Approximate values: calculated results with some random noise added.

Approximate DFT-r2SCAN | the Ga<sub>Al</sub>-V<sub>Al</sub> complex in theta-alumina (C2/m) (remark: Ga_Al–v_Al(-3) may not be converged) | transition level above valence band (-2/-3) | 1.94 eV
We report the approximate DFT-r2SCAN activation energy of diffusion for vacancy-mediated vanadium diffusion on the molybdenum sublattice in molybdenum as about 4.58 eV.
The segregation energy (from the interior of In0.5Al0.5As) obtained with approximate DFT-r2SCAN for beryllium sitting on aluminum or indium sites where the In<sub>0.5</sub>Al<sub>0.5</sub>As layer meets the underlying InP(001) (1.43×10¹⁴ atoms/cm²) is about -0.02 eV.
The approximate DFT-HSE06 functional places the transition level above valence band (+1/0) for Al on Si's site next to Al on Si's site in HfSiO4 (I41/amd) (remark: the host may rearrange around Al_Si–Al_Si(+1)) at about 0.16 eV.
For an a-Si<sub>0.6</sub>Ba<sub>0.4</sub>O<sub>1.6</sub>/Si<sub>3</sub>Ge stack (remark: a learned potential made the glass; this method failed its lab check), the electron barrier at the approximate r2SCAN with hybrid band edges level of theory is about 2.6 eV.
The approximate r2SCAN+rVV10 with HSE06 band edges result for the electron barrier of Ir(001)/ScN(001) is 0.39 eV.
Estimated conduction offset (film less substrate) for BaTiO<sub>3</sub>(11-20) (R3m) on a Bi<sub>2</sub>Te<sub>3</sub>(0001) (R-3m) substrate (approximate r2SCAN+rVV10 with HSE06 band edges): about 1.39 eV.
Next is crystalline TaN on amorphous Al2O3 (remark: a learned potential made the glass), where approximate DFT-r2SCAN puts the unrelaxed work of separation at about 1.72 J/m².
